Values estimated by a neural network (not simulated directly):

crystal; functional; mass per unit volume [g/cc]
glassy As4Sb10Te86 (at.%); an ML model of a learned potential; 5.96
amorphous Si46Sb5S49; an ML model of a learned potential; 2.19
amorphous Ta52La31Si17 oxynitride with 40% N; an ML model of a learned potential; 6.09
glassy Ge26Si24Sb19Te31 (at.%); an ML model of a learned potential; 4.95